Estimates for ideal, clean interfaces

surrogate r2SCAN+rVV10 run on NiSi(011)/Pd(111) interface finished: ideal work of separation = 4.2 J/m^2
surrogate r2SCAN+rVV10 run on La(111) in contact with TiB(101) (remark: this method has passed no lab check, and failed one on pairs that react) finished: ideal work of separation = 2.9 J/m^2
surrogate r2SCAN+rVV10 run on Pm-3m VIr3(110) on I4/mmm Y2BiO2(103) finished: ideal work of separation = 2.3 J/m^2
surrogate r2SCAN+rVV10 run on B(11-20)/Sr3GeO(100) interface finished: ideal work of separation = 2.2 J/m^2
surrogate r2SCAN+rVV10 run on Zr9S2(101)/Hf3AlN(021) interface finished: ideal work of separation = 3.4 J/m^2
surrogate r2SCAN+rVV10 run on TaMoN(001)/CeO2(110) interface (remark: this method failed a lab check: work of separation) finished: ideal work of separation = 1.9 J/m^2
surrogate r2SCAN+rVV10 run on BaAg5(10-10)/NaBr(100) interface (remark: this method failed a lab check: work of separation) finished: ideal work of separation = 0.4 J/m^2
surrogate r2SCAN+rVV10 run on Pm-3n Nb3Sn(111) on Pnma SrV2O6(100) (remark: this method failed a lab check: work of separation) finished: ideal work of separation = 1.8 J/m^2
surrogate r2SCAN+rVV10 run on CaPdF6(01-12)/LiNbO2(0001) interface finished: ideal work of separation = 2.5 J/m^2
surrogate r2SCAN+rVV10 run on YMg(100)/Y3Ge4(001) interface finished: ideal work of separation = 2.6 J/m^2
surrogate r2SCAN+rVV10 run on ScAl3(100)/hexagonal C(0001) interface finished: ideal work of separation = 0.4 J/m^2
surrogate r2SCAN+rVV10 run on P-4m2 InGaAs2(112) [zincblende (110)] on Pnma LaYO3(100) finished: ideal work of separation = 1.3 J/m^2